Estimates for ideal, clean interfaces

CuAl (112̄)/HfS₃ (001) interface / ML-estimated r2SCAN+rVV10 (remark: this method failed a lab check: work of separation) / work of separation 0.9 J/m²
cubic PbTiO₃ (100)/KCl (100) interface / ML-estimated r2SCAN+rVV10 / work of separation 0.4 J/m²
I-42d CuBS2(103) on Fddd RuAl2(111) / ML-estimated r2SCAN+rVV10 / work of separation 1.9 J/m²
hexagonal NbN (101̄1)/BiFeO₃ (112̄0) interface / ML-estimated r2SCAN+rVV10 (remark: this method failed a lab check: work of separation) / work of separation 3.2 J/m²
Ni (001)/MoN (101̄1) / ML-estimated r2SCAN+rVV10 (remark: this method has passed no lab check, and failed one on pairs that react) / work of separation 3.8 J/m²
Ba₃SnO (100)/Ta₅N₆ (101̄0) interface / ML-estimated r2SCAN+rVV10 / work of separation 2.8 J/m²
ScRh₃ (111)/LaCu₂ (0001) interface / ML-estimated r2SCAN+rVV10 / work of separation 3.3 J/m²
Er (0001)/SiC (110) (F4̄3m) interface / ML-estimated r2SCAN+rVV10 (remark: this method failed a lab check: work of separation) / work of separation 3.7 J/m²
Cd (101̄0)/CuRhO₂ (101̄4) interface / ML-estimated r2SCAN+rVV10 (remark: this method failed a lab check: work of separation) / work of separation 2.1 J/m²
P42/mnm MoO2(101) on Cmcm NiB(010) / ML-estimated r2SCAN+rVV10 / work of separation 1.8 J/m²
rhombohedral CuAlO₂ (112̄0)/Sr₂Ta₂O₇ (010) interface / ML-estimated r2SCAN+rVV10 / work of separation 1 J/m²
R-3c LaCuO3(01-12) on Fm-3m Co2FeAl(110) / ML-estimated r2SCAN+rVV10 / work of separation 4.5 J/m²
Fm-3m ZrB12(100) on Im-3m Ra(110) / ML-estimated r2SCAN+rVV10 / work of separation 2.3 J/m²
Pm-3m SrZrO3(110) on P3221 SiO2(01-11) / ML-estimated r2SCAN+rVV10 / work of separation 2.5 J/m²
P3m1 CuScS2(11-20) on Imma MgB7(011) / ML-estimated r2SCAN+rVV10 / work of separation 1.9 J/m²
RuSi (100)/cubic BN (110) interface / ML-estimated r2SCAN+rVV10 / work of separation 1.4 J/m²
NaCl (100)/Rb₂Se₃ (010) interface / ML-estimated r2SCAN+rVV10 / work of separation 0.3 J/m²
Pm-3m PdCu3(100) on Fm-3m DyH2(111) / ML-estimated r2SCAN+rVV10 / work of separation 2.5 J/m²
Sn (101)/Ru (101̄0) interface / ML-estimated r2SCAN+rVV10 / work of separation 3.4 J/m²
ZrMo₂ (110)/SnTe (100) interface / ML-estimated r2SCAN+rVV10 (remark: this method failed a lab check: work of separation) / work of separation 3.2 J/m²
Fd-3m YIr2(110) on P21/m HfSe3(10-1) / ML-estimated r2SCAN+rVV10 (remark: this method failed a lab check: work of separation) / work of separation 2.3 J/m²
Im-3m W(110) on I4/mcm V5Si3(100) / ML-estimated r2SCAN+rVV10 / work of separation 5 J/m²
Co₂Si (001)/Ti₅Te₄ (110) interface / ML-estimated r2SCAN+rVV10 / work of separation 1.7 J/m²
LiZn (111)/PbSe (111) interface / ML-estimated r2SCAN+rVV10 (remark: this method failed a lab check: work of separation) / work of separation 1.2 J/m²